According to ML-r2SCAN, glassy S<sub>0.52</sub>As<sub>0.27</sub>Ge<sub>0.21</sub> (remark: a learned potential made the glass) has a static dielectric constant ε<sub>0</sub> of 9.
At the ML-HSE06 level, glassy Ti<sub>0.42</sub>Si<sub>0.41</sub>Mg<sub>0.17</sub>O<sub>1.83</sub> (remark: a learned potential made the glass) shows an estimated bandgap energy with band tails included of 4.3 eV.
According to ML-r2SCAN, LaY<sub>3</sub>Hf<sub>8</sub>Ru<sub>8</sub> [P3, no. 143] has a shear elastic modulus of 54 GPa.
According to ML-r2SCAN, PtAgZn<sub>6</sub> [P4/mmm, no. 123] has a bulk elastic modulus of 125 GPa.